Machine-learning estimates, not calculations

the LaCd(100)/Hf₅Te₄(110) interface was studied in ML-predicted r2SCAN+rVV10, where its work of separation per unit area equals 1.51 J/m2. the Nb(110)/Ca-terminated orthorhombic perovskite-structured CaZrO₃(010) interface was studied in ML-predicted r2SCAN+rVV10 (remark: this method failed a lab check: a work of adhesion's change between two substrates), where its interface separation energy equals 1.44 J/m2. the CoSn₂(101)/rock-salt NbN(100) interface was studied in ML-predicted r2SCAN+rVV10, where its work of separation per unit area equals 1.42 J/m2. the MoO₃(100)/AlGaAs₂(100) [zincblende (110)] interface was studied in ML-predicted r2SCAN+rVV10, where its work of separation per unit area equals 0.91 J/m2.